These calculated values have been blurred a little, so none is exact.

The approximate r2SCAN meta-GGA functional places the 3D migration energy Em (upper bound) for manganese hopping between interstitial positions in ordered zinc-blende InGaAs2 (P-4m2, q=+2, unpaired electrons: 5) at 1.0 eV.
The entry for oxygen hopping between interstitial positions in 4H-SiC (P63mc, q=0) records the approximate r2SCAN meta-GGA 3D migration energy Em (upper bound) as about 2.89 eV.
Evaluating the 3D migration energy Em (upper bound) for boron hopping between interstitial positions in hcp Co (P63/mmc) with approximate r2SCAN meta-GGA gives 1.2 eV.
Turning to Sn migration by the interstitial mechanism in InGaZnO4 (P2/m, ordered crystalline, charge +4) (remark: In r2SCAN a form with the displaced host atom further from the guest, or the host further rearranged, lies up to 0.9 eV below the lowest compact form), the approximate r2SCAN meta-GGA activation barrier for migration along the (0 0 1) plane (upper bound) amounts to 1.9 eV.
When N migration by the vacancy mechanism in TiO2 (I41/amd, anatase, on O's site, paired with a vacancy of O, charge +1) (remark: The lowest form's or the saddle's largest moves, in the smaller cell and then in HSE06, add up to over 0.8 Å, so HSE06's value is less sure) is treated with approximate r2SCAN meta-GGA, the 3D migration energy Em (upper bound) is 2.96 eV.
